Approximate values from a learned model (not calculations).

ML-r²SCAN+rVV10 with HSE06 band edges run on CsCuO(110)/SnO(001) heterostructure finished: valence offset (film less substrate) = 0.0 eV
ML-r²SCAN+rVV10 with HSE06 band edges run on Sr3P4(110)/tetragonal GeO2(100) heterostructure finished: valence offset (film less substrate) = 3.5 eV
ML-r²SCAN+rVV10 with HSE06 band edges run on TbPO4(100)/CaWO4(101) heterostructure (remark: 4f levels left out) finished: valence offset (film less substrate) = -0.3 eV
ML-r²SCAN+rVV10 with HSE06 band edges run on Sm2O2S(0001)/KHoS2(0001) heterostructure (remark: 4f levels left out) finished: valence offset (film less substrate) = -3.1 eV
ML-r²SCAN+rVV10 with HSE06 band edges run on F-43m InSb(100) on P63mc ZnO(10-10) finished: valence offset (film less substrate) = 2.5 eV
ML-r²SCAN+rVV10 with HSE06 band edges run on Ba2ZnSb2(011)/hexagonal MoTe2(0001) heterostructure finished: valence offset (film less substrate) = 0.9 eV
ML-r²SCAN+rVV10 with HSE06 band edges run on AgCu2PS4(110)/RbSmSe2(10-14) heterostructure (remark: 4f levels left out) finished: valence offset (film less substrate) = -0.2 eV
ML-r²SCAN+rVV10 with HSE06 band edges run on BaMg2As2(0001)/TlErS2(0001) heterostructure (remark: 4f levels left out) finished: valence offset (film less substrate) = 0.1 eV